{"compound": "amorphous WO3–ZnO–In2O3 (58.6 mol% WO3, 30.9 mol% ZnO, 10.5 mol% In2O3)", "method": "ML-r2SCAN+rVV10", "remark": "a learned potential made the glass", "Young's modulus [GPa]": 52.3}
{"compound": "amorphous Ge0.74In0.2B0.06O1.31N0.37", "method": "ML-r2SCAN+rVV10", "remark": "a learned potential made the glass", "Young's modulus [GPa]": 84}
{"compound": "amorphous Zr42Ag23As28Se7 (at.%)", "method": "ML-r2SCAN+rVV10", "remark": "a learned potential made the glass", "Young's modulus [GPa]": 81}
{"compound": "amorphous Ca70B17Si13", "method": "ML-r²SCAN", "remark": "a learned potential made the glass; the modulus is about 15% above a fully relaxed glass's", "Young's modulus [GPa]": 25.0}